{"formula": "NaCuIn₂Te₄", "sg": "No. 121", "xc": "ML-DFT-r2SCAN", "r2SCAN-calculated ε_inf": 9.1}
{"formula": "non-crystalline Al₀.₄₄Hf₀.₄₂Nb₀.₁₄Ox", "xc": "ML-r²SCAN+rVV10", "remark": "a learned potential made the glass", "mass density ρm [g/cm3]": 6.42}